In5AgZr2 (Pbam)
functional: ML-r2SCAN
plasma energy: 4.60 eV

TlCsO2(101) surface (I-42d)
functional: ML-r2SCAN+D4
ionization potential: 3.70 eV

LaGeSe3 (P21/c)
functional: ML-r2SCAN
electronic part of the relative permittivity at the r²SCAN level: 7.76

Ba4ZnScOsMoO12 (Pmmn)
functional: ML-r2SCAN+U+rVV10
shear modulus: 84 GPa

Si0.78125Ge0.15625Sn0.0625/SiSn (6.25% Sn) heterojunction, strained to GaAs (001)
functional: ML-HSE06 + SOC
remark: this method failed a lab check
CBM of Si0.9375Sn0.0625 relative to Si0.78125Ge0.15625Sn0.0625: -0.12 eV

Zn (0001) on top of AlN (10−10) (wurtzite type)
functional: ML-r2SCAN+rVV10
remark: this method failed a lab check
W_sep: 1.44 J m-2

Mn2W2C3 (R-3m)
functional: ML-r2SCAN
predicted band-gap energy: 0.00 eV

Ti3C2Cl2/MoS2 monolayer junction
functional: ML-r2SCAN+rVV10
unrelaxed work of separation W_sep: 0.29 J m-2